Machine-learning estimates.

amorphous Ge50Ga7S22Te21 by an ML model of a learned potential -> density 4.60 g/cm³
a-Si$_{27}$Te$_{13}$Se$_{60}$ by an ML model of a learned potential -> density 3.44 g/cm³
amorphous 31.8Al$_{2}$O$_{3}$·45SiO$_{2}$·14.7Y$_{2}$O$_{3}$·8.5La$_{2}$O$_{3}$ by an ML model of a learned potential -> density 3.65 g/cm³
a-Ge$_{9}$As$_{12}$Te$_{65}$S$_{14}$ by an ML model of a learned potential -> density 5.09 g/cm³
amorphous As86Sr14 oxide by an ML model of a learned potential -> density 3.75 g/cm³
amorphous 93SiO$_{2}$·7Y$_{2}$O$_{3}$ by an ML model of a learned potential -> density 2.52 g/cm³
amorphous Si32Sb13Te55 by an ML model of a learned potential -> density 4.53 g/cm³
a-Si$_{0.76}$Ti$_{0.14}$Sr$_{0.1}$O$_{1.031}$N$_{0.58}$ by an ML model of a learned potential -> density 2.95 g/cm³